Rough figures, taken from calculations and perturbed at random

crystal  space group  case  method  remark  E_CBM - E(+/2+) [eV]
monoclinic HfO2  P21/c  Sr on Hf's site next to Zr on Hf's site  approximate HSE06  the host may rearrange around Sr_Hf–Zr_Hf(+2); the host may rearrange around Sr_Hf–Zr_Hf(+1)  5.42